Source of all values: a machine-learned model estimating the named method's output, not calculations or measurements. Some random noise has been added.

Modelling the Ga-on-Si substitution at the interface between amorphous Y0.8Al0.2O1.5 and Si(001) (remark: an idealized interface; a learned potential made the glass) with ML-estimated r2SCAN, one finds that the segregation energy is 0.08 eV.
Density functional theory with ML-estimated HSE06 puts the neutral-pair binding energy for a defect pair in ZrSiO4 (I41/amd) with the Au_i defect next to Zn at an interstitial site at 2.27 eV.
We report the ML-estimated HSE06 pair stabilization energy (energy saved by combining two neutral defects into a neutral complex) for a pair of adjacent defects in germanium comprising La at a site normally held by Ge and Li occupying one Ge site as about 2.4 eV.
This section concerns a layer of TiN(001) on a substrate of Al-ended V2AlC(0001) (211 MAX structure) with 3.5 atoms/nm² of S sandwiched between them (remark: not checked against measurements), whose impurity-modified work of separation in ML-estimated r2SCAN is about 0.51 J/m2.
With the ML-estimated HSE06 functional, the pair dissociation energy (energy needed to split the neutral pair into isolated neutral defects) for a complex of interstitial Ni and an extra Ni atom between lattice sites at nearest-neighbour separation in bixbyite Y2O3 works out to 0.9 eV.
The value we adopt for the ML-estimated HSE06 defect-defect binding energy of a vacant O site with Na occupying one Ti site as its nearest neighbour in SrTiO3 (I4/mcm) (remark: all defects neutral) is about 5.3 eV.
The predicted total cluster binding energy for a monovacancy with one P and two As substituted in its first shell in Ge (remark: all defects neutral), using ML-estimated HSE06, is 4.73 eV.
For interstitial B and an extra C atom between lattice sites side by side in SnO, the neutral complex binding energy at the ML-estimated HSE06 level of theory is about 1.23 eV.
As for SnO2(101) (rutile structure) coated with Au(111), with B at an areal density of 11.0 nm^-2 at the boundary (remark: not checked against measurements), the relaxed work of separation (cost per unit area of detaching the film, with the impurity on the more favourable face) with ML-estimated r2SCAN comes out at 1.0 J/m².
In the ML-estimated HSE06 description of a complex of Pd on the Zn sublattice and a single N atom replacing S at nearest-neighbour separation in ZnS, the pair stabilization energy (energy saved by combining two neutral defects into a neutral complex) is 3.0 eV.
For a system consisting of a complex of Na at a site normally held by Sr and Nb at an interstitial site at nearest-neighbour separation in tetragonal SrTiO3, the ML-estimated HSE06 binding energy (cost of moving the two defects far apart, all species neutral) is about 4.7 eV.
Our ML-estimated HSE06 estimate of the neutral binding energy (referenced to the two isolated neutral defects, positive if pairing is favoured) for SiGe (F-43m) containing C on the Si sublattice and Cd on the Ge sublattice as nearest neighbours is 0.81 eV.
The ML-estimated HSE06 functional places the binding energy (cost of moving the two defects far apart, all species neutral) for a substitutional Li atom immediately neighbouring a single Cu atom replacing Si in silicon at 1.5 eV.
Note that the ML-estimated r2SCAN+rVV10 work of separation after relaxation for Mo(110) on BaO-ended BaTiO3(001) (cubic perovskite structure) with O at a dose of 1.3e15 cm^-2 between them (remark: this method failed a lab check: a work of adhesion's change between two substrates) is about 1.25 J/m².
For substitutional Te on the Si site at the interface of Si(110) with an overlayer of TiB (remark: an idealized interface), ML-estimated r2SCAN gives the segregation energy (minimum dopant energy over interface sites minus its energy within the semiconductor) as -2.11 eV.
The segregation energy (energy change on moving the dopant from inside the semiconductor to its most stable interface site) obtained with ML-estimated r2SCAN for an interface between Pt3Si and SiGe(110) containing an interstitial Pt atom (remark: an idealized interface) is -2.63 eV.
